Task: estimate the ML-r2SCAN+rVV10 result for amorphous Al₀.₅₉Hf₀.₄₁O₁.₇₁ (remark: a learned potential made the glass).
Answer: density ρ 6.29 g/cm^3

Task: estimate the ML-r2SCAN+rVV10 result for amorphous La₀.₇₄Si₀.₂₆O₁.₆₃ (remark: a learned potential made the glass).
Answer: density ρ 5.55 g/cm^3

Q: What does ML-r2SCAN+rVV10 give for amorphous Ge32Sb23Se34Te11 (remark: a learned potential made the glass)?
A: The density ρ is 5.24 g/cm^3.

Q: What does ML-r2SCAN+rVV10 give for amorphous Ta44Y34Al22 oxide (remark: a learned potential made the glass)?
A: The density ρ is 6.42 g/cm^3.